Estimated by a model fitted to DFT

Calculations on diffusion of the La_Ga-V_Ga complex in β-gallium sesquioxide (triply negative) with estimated HSE06 hybrid DFT yield a migration barrier of 2.37 eV.